# Estimates from a network trained on simulations for possibly hypothetical materials (not simulated directly)

formula, symmetry, case, method, result
O2TiN, Immm, (105) surface, an ML model of the study of adsorption in HSE06 (starting from r2SCAN's structures), E_ads of OH (HSE06) 1.08 eV
Al7BeMn6TaMg, P4/mmm, (103) facet, an ML model of the study of adsorption in HSE06 (starting from r2SCAN's structures), H adsorption energy (HSE06) -0.76 eV
Zn2Al6Sc4Mg9La3, P-3m1, (10-12) facet, ML-r²SCAN, r²SCAN adsorption energy of OH -2.48 eV
WMn8, I4/mmm, (110) facet, ML-r²SCAN, hydrogen adsorption energy calculated with the r²SCAN functional -0.79 eV
VUS3, Pnma, (121) facet, "ML-BEEF-vdW, on RPBE's structures", energy of adsorption E_ad of oxygen at the BEEF-vdW level -1.50 eV
Sc2GaAs, Cmcm, (191) surface, an ML model of the study of adsorption in HSE06+D4 (starting from r2SCAN+rVV10's structures), adsorption energy of oxygen from HSE06 with the D4 dispersion correction -1.83 eV
GaTaZr, P4/nmm, (102) facet, an ML model of the study of adsorption in HSE06+D4 (starting from r2SCAN's structures), adsorption energy of hydrogen from HSE06 with the D4 dispersion correction -1.50 eV
InTa10BC7, R3m, (0001) facet, an ML model of the study of adsorption in HSE06 (starting from r2SCAN's structures), H adsorption energy (HSE06) -1.26 eV